Learned estimates of DFT results for materials that may not exist.

## In8Si7GeO16 [P-6m2]
ML-DFT-r2SCAN results
shear modulus μ: 22.1 GPa

## RhTe2–ML BiOI interface
ML-r²SCAN+rVV10 results
unrelaxed separation energy per unit area: 0.24 J/m²

## TmHO [#166]
ML-DFT-r2SCAN results
ΔH_f: -2.56 eV/atom

## Ag(111)–ML ZrS3 interface
ML-r²SCAN+rVV10 with HSE06 band edges results
remark: this method failed a lab check
Schottky barrier to the conduction band: 0.04 eV

## Sc3LaSrO7 [#35], vacancy on the Sc sublattice (V_Sc), optimal growth conditions for forming the defect
ML-r²SCAN with HSE06 band edges results
remark: further charges may be stable
defect formation energy E^f for a mid-gap Fermi level: 0.85 eV

## MoO3 (molybdic oxide) [#173], (11-20)-oriented surface
ML-r²SCAN+U results
IP: 8.44 eV

## AgInTe2 [I-42d], interstitial Te
ML-r²SCAN+rVV10 with HSE06 band edges results
remark: further charges may be stable
(0/+1) level relative to the valence band maximum: 0.17 eV

## amorphous Ta25.3Ge3.8O70.9
ML-r²SCAN with HSE06's shift results
remark: a learned potential made the glass; this method failed a lab check
predicted Tauc optical gap: 4.74 eV

## hexagonal Ti3Se4(11-20) on top of hexagonal CrSb(10-10)
ML-r²SCAN+rVV10 results
remark: this method failed a lab check
work of separation W_sep: 0.89 J/m²

## cubic ZnS(110) on rhombohedral RbLuS2(10-14)
ML-r²SCAN+rVV10 with HSE06 band edges results
barrier height for holes going from the film to the substrate: -0.24 eV

## VLi4N3 [#9]
ML-DFT-r2SCAN results
electron effective mass: 1.94 m_e

## 6H-SiC(0001)/RhO2 interface
ML-r²SCAN with HSE06 band edges results
remark: this method failed a lab check
Schottky barrier to the conduction band: 1.62 eV

## V3CaSb4 [#69]
ML-DFT-r2SCAN results
predicted band-gap energy: 0.00 eV

## Co2Li2B2N3O3 [#33]
ML-r²SCAN+U results
K_0: 96 GPa

## β-Al0.75In0.25GaO3/β-(Al0.75In0.25)2O3 heterojunction, coherently strained to (010)-oriented β-Al0.5Ga1.5O3
an ML model of a dielectric-dependent hybrid + SOC results
remark: this method failed a lab check
barrier height for electrons going from the first layer to the second layer: 0.27 eV

## MoNbTi3 [#12]
ML-DFT-r2SCAN results
predicted band-gap energy: 0.00 eV

## tetragonal Co2B(101) on orthorhombic La3TaO7(100)
ML-r²SCAN+rVV10 with HSE06 band edges results
remark: this method failed a lab check
Schottky barrier to the conduction band: 2.18 eV

## ordered Ti4Si0.5Sn0.5C2S [#12]
ML-DFT-r2SCAN results
K_0: 163 GPa

## Pt2CuCa7O12 [#5], interstitial H atom (H_i)
ML-DFT-HSE06 results
remark: further charges may be stable
(0/+1) level relative to the valence band maximum: 2.06 eV

## LaTiMoS6 [P31m]
ML-HSE06+D3 results
ΔH_f: -1.32 eV/atom

## amorphous B35Si34Zr23Ti8 oxynitride with 14% N
ML-r²SCAN+rVV10 results
remark: a learned potential made the glass
tensile modulus: 80 GPa

## Ir12In6Zn9Al5Hf8 [#67]
ML-DFT-r2SCAN results
K_0: 157 GPa

## amorphous Zr25.9Sr7.4Pb3.7O63
ML-r²SCAN with HSE06's shift results
remark: a learned potential made the glass; this method failed a lab check
predicted Tauc optical gap: 4.43 eV

## amorphous Si19.1Ti9.9Al5.1O65.8
ML-DFT-HSE06 results
remark: a learned potential made the glass
predicted bandgap with tail states: 4.51 eV